Surrogate-model predictions for possibly hypothetical materials (not simulated directly)

With ML-DFT (r2SCAN), we obtain for YbIr<sub>3</sub> (space group #194) a luminous transmittance of a 10 nm thick film of 15.7 %.

Calculations on Y<sub>3</sub>MgRhB<sub>2</sub>Sn<sub>2</sub> (space group #38) with ML-DFT (r2SCAN) yield a luminous transmittance of a 10 nm thick film of 27.2 %.

Calculations on NaCl-type PrO with ML-r2SCAN+rVV10 yield a luminous transmittance of a 10 nm thick film of 70.1 %.

With ML-DFT (r2SCAN), we obtain for BaIrZn5 (space group P4/mmm) a luminous transmittance of a 10 nm thick film of 32.8 %.

Calculations on ScRhGa<sub>4</sub> (space group #63) with ML-DFT (r2SCAN) yield a luminous transmittance of a 10 nm thick film of 16.9 %.

Calculations on Cu<sub>4</sub>ScTe<sub>4</sub> (space group #121) with ML-DFT (r2SCAN) yield a luminous transmittance of a 10 nm thick film of 52.8 %.

Calculations on Sr<sub>2</sub>MgIr<sub>4</sub>Ge<sub>3</sub> (space group #115) with ML-DFT (r2SCAN) yield a luminous transmittance of a 10 nm thick film of 25.5 %.

Calculations on Ti4CuAlN2 (space group P-6m2) with ML-DFT (r2SCAN) yield a luminous transmittance of a 10 nm thick film of 25.8 %.

With ML-r2SCAN+rVV10, we obtain for Sc<sub>5</sub>Si<sub>2</sub>Bi<sub>2</sub> (space group #64) a luminous transmittance of a 10 nm thick film of 29.9 %.

Calculations on O<sub>2</sub>Al<sub>3</sub>Sn<sub>3</sub> (space group #47) with ML-DFT (r2SCAN) yield a luminous transmittance of a 10 nm thick film of 19.1 %.

Calculations on YTl<sub>3</sub> (space group #221) with ML-DFT (r2SCAN) yield a luminous transmittance of a 10 nm thick film of 24.4 %.

Calculations on BaSrMg<sub>4</sub>Al<sub>2</sub>Zn<sub>2</sub> (space group #119) with ML-DFT (r2SCAN) yield a luminous transmittance of a 10 nm thick film of 22.6 %.

With ML-DFT (r2SCAN), we obtain for SrPt<sub>2</sub>Hg<sub>3</sub> (space group #191) a luminous transmittance of a 10 nm thick film of 42.8 %.

Calculations on Co2Ni5Al (space group I4/mmm) with ML-DFT (r2SCAN) yield a luminous transmittance of a 10 nm thick film of 19.8 %.

With ML-DFT (r2SCAN), we obtain for La<sub>2</sub>CuIr<sub>2</sub> (space group #139) a luminous transmittance of a 10 nm thick film of 20.9 %.

With ML-r2SCAN+rVV10, we obtain for Sr2PdAu3Bi4 (space group P-4m2) a luminous transmittance of a 10 nm thick film of 28.1 %.

Calculations on Zr<sub>4</sub>CuAu (space group #124) with ML-DFT (r2SCAN) yield a luminous transmittance of a 10 nm thick film of 25.1 %.

Calculations on BaSrAs<sub>6</sub>Rh (space group #164) with ML-DFT (r2SCAN) yield a luminous transmittance of a 10 nm thick film of 31.8 %.

With ML-DFT (r2SCAN), we obtain for Zr<sub>3</sub>Cu<sub>4</sub>Sn<sub>6</sub> (space group #139) a luminous transmittance of a 10 nm thick film of 19.5 %.

Calculations on YLiZnGe<sub>2</sub> (space group #44) with ML-DFT (r2SCAN) yield a luminous transmittance of a 10 nm thick film of 23.2 %.

Calculations on TaV<sub>4</sub>Mn (space group #216) with ML-DFT (r2SCAN) yield a luminous transmittance of a 10 nm thick film of 11.7 %.

With ML-DFT (r2SCAN), we obtain for La<sub>3</sub>Sc<sub>8</sub>Ga<sub>6</sub>Sn<sub>4</sub> (space group #227) a luminous transmittance of a 10 nm thick film of 25.1 %.

With ML-DFT (r2SCAN), we obtain for Sr<sub>5</sub>Zr<sub>3</sub>In<sub>2</sub>Ga<sub>9</sub>Pt<sub>4</sub> (space group #71) a luminous transmittance of a 10 nm thick film of 23.7 %.

With ML-DFT (r2SCAN), we obtain for NiPd<sub>4</sub>Al<sub>5</sub> (space group #123) a luminous transmittance of a 10 nm thick film of 64.8 %.